Estimates, from a fitted model

Columns: ML-estimated E_g [electron-volts]; ML-estimated thermal conductivity [W/mK]; ML-estimated enthalpy of formation ΔH_f [eV/atom]; ML-estimated incompressibility [GPa]; ML-estimated highest Γ-point phonon frequency [cm⁻¹]
Mg2FeOsO6: 1.03 5.7 -2.09 169 729
K0.7Cs2.3Y3P4S16 [C2/c]: 3.13 1.0 -1.30 22.7 596
N0.5I0.5O2: 3.43 1.4 -0.24 19.7 1396
Cd0.2Be0.8HgS2: 2.15 0.77 -0.60 68 612
Na2SrPtI8: 1.67 0.44 -0.98 14.2 189
Ge0.85Mn0.15O2 [P4_2/mnm]: 3.43 16 -1.94 240 872
Sr2Ca5La2Ge3O16: 5.15 1.8 -3.06 99 794
BaSc4Si5SnO19: 5.61 2.9 -3.33 135 1070
Sr3In2(PO4)4: 4.35 1.9 -2.81 77 1155
KIn3Se5: 2.09 0.9 -0.82 20.9 247
La0.92Dy0.08Cd3P3: 0.74 2.3 -0.62 61 297
CuGa0.8In0.2Se2: 1.50 3.4 -0.56 64 255
Ni0.97CrCo0.03O4 [P2/c]: 1.39 4.6 -1.56 83 941
LaH3S2O9: 7.54 2.2 -1.92 49.0 2313
Be4Sb3: 0.66 9 -0.03 65 500
Cu0.93Mg0.043Cd2.107In0.93Se4: 1.14 2.5 -0.61 52 236